Provenance: each value below was estimated by a machine-learned model emulating the named method, and none was calculated or measured. Some random noise has been added.

Modelling an overlayer of In(101) on Sr-ended cubic perovskite-type SrVO3(001) with a sheet density of 1.2e15 S atoms per cm² at the buried interface (remark: this method has passed no lab check, and failed one on pairs that react) with ML-estimated r2SCAN+rVV10, one finds that the impurity-modified work of separation is 0.9 J/m2.
For Cd(0001) deposited over an amount of Zr equivalent to 1/4 ML on CoSi(110) (FeSi structure) (remark: this method has passed no lab check, and failed one on pairs that react), the work of separation (relaxed separated slabs minus the joined interface, per unit area, with the impurity on its preferred side) expected from ML-estimated r2SCAN+rVV10 is 1.63 J/m2.
In the case of Pd(001) on PtCoO2(01-12) (delafossite structure) with Mg impurities at 1.2e15 cm⁻² between them (remark: this method has passed no lab check, and failed one on pairs that react), the interfacial work of separation (both surfaces relaxed, impurity retained by the one that binds it more strongly) from ML-estimated r2SCAN+rVV10 is 3.1 J/m2.
For the Cu(111)/bixbyite-type Y2O3(110) interface after the addition of C impurities at 8.8e14 cm⁻² (remark: not checked against measurements), the ML-estimated r2SCAN work of separation is about 0.86 J/m².
In this work, the relaxed work of separation (cost per unit area of detaching the film, with the impurity on the more favourable face) for the Au(001)/Pd2Si(0001) (Fe2P structure) junction incorporating 1.4e15 atoms/cm² of Mg (remark: not checked against measurements) at the ML-estimated r2SCAN level is about 2.07 J/m².
With the ML-estimated r2SCAN+rVV10 functional, the relaxed work of separation for an interface holding F at 0.86 monolayer coverage between Ir(111) and MoB2(01-12) (rhombohedral MoB2 structure) (remark: this method has passed no lab check, and failed one on pairs that react) works out to 0.52 J/m2.
For Bi(0001) on molybdenum disilicide-type MoSi2(101) with 9.7e14 atoms/cm² of Cl where the two meet (remark: not checked against measurements), the relaxed film-substrate work of separation at the ML-estimated r2SCAN level of theory is 0.1 J/m².
ML-estimated r2SCAN+rVV10 relaxed work of separation (cost per unit area of detaching the film, with the impurity on the more favourable face) for Ru(0001) deposited over F at 1/2 monolayer coverage on litharge-type PbO(001) (remark: this method failed a lab check: a work of adhesion's change between two substrates): 1.1 J/m².
Checked the ML-estimated r2SCAN+rVV10 work of separation after relaxation for the NiAl(110)/BeAl2O4(100) (olivine structure) interface after the addition of 10.4 atoms/nm² of S (remark: this method failed a lab check: a work of adhesion's change between two substrates) and got 0.7 J/m2.
The ML-estimated r2SCAN+rVV10 work of separation after relaxation for an interface holding 1.2e15 atoms/cm² of Zr between Cd(0001) and polar orthorhombic hafnia-type ZrO2(100) (remark: this method failed a lab check: a work of adhesion's change between two substrates) is 2.25 J/m².
For the film-substrate work of separation (including relaxation, with the impurity remaining on the surface where it is more stable) of an interface holding a sheet density of 8.3e14 Cl atoms per cm² between Ti(0001) and rhombohedral trifluoride-type AlF3(01-12) (remark: not checked against measurements), ML-estimated r2SCAN yields 0.2 J/m².
Entry for Pt(111) on O-ended delafossite-type PtCoO2(0001) with 4.2e14 Al atoms per square centimetre where the two meet (remark: this method has passed no lab check, and failed one on pairs that react): ML-estimated r2SCAN+rVV10 relaxed work of separation (impurity left on the energetically preferred surface) = 2.9 J/m².
Our ML-estimated r2SCAN estimate of the relaxed film-substrate work of separation for the TiN(001)/FeB-type HfSi(111) interface with S impurities at 2.1e14 cm⁻² (remark: not checked against measurements) is about 0.7 J/m2.
Based on ML-estimated r2SCAN+rVV10, the relaxed interfacial work of separation for Ru(0001) on rock salt-type MgO(110) with 2.4e14 atoms/cm² of Cl between them (remark: this method failed a lab check: a work of adhesion's change between two substrates) is estimated at 0.8 J/m².
The ML-estimated r2SCAN+rVV10 prediction for the interfacial work of separation (both surfaces relaxed, impurity retained by the one that binds it more strongly) of Rh(001) on AlF3(10-10) (rhombohedral trifluoride structure) with a sheet density of 7.5e14 N atoms per cm² where the two meet (remark: this method failed a lab check: a work of adhesion's change between two substrates) is 0.38 J/m2.
For the impurity-modified work of separation of Pt(001) on rutile-type TiO2(100) with O at 7.4 atoms per nm² trapped beneath the film (remark: not checked against measurements), ML-estimated r2SCAN yields 0.26 J/m2.
With ML-estimated r2SCAN+rVV10, the work of separation for the Sn(100)/MnP-type PtSi(111) interface after the addition of Cl at an areal density of 7.5 nm^-2 (remark: this method has passed no lab check, and failed one on pairs that react) is 1.0 J/m2.
For RuAl(110) on α-MoB-type WB(112) with 1.2e15 Cl atoms per square centimetre where the two meet (remark: not checked against measurements), we find the ML-estimated r2SCAN relaxed interfacial work of separation to be 0.93 J/m².
